Machine-learning estimates, not calculations

When Sb atom at an interstitial site [+1] in BAs (space group F-43m) (zinc-blende) is calculated with ML-HSE06, the migration barrier is 1.85 eV.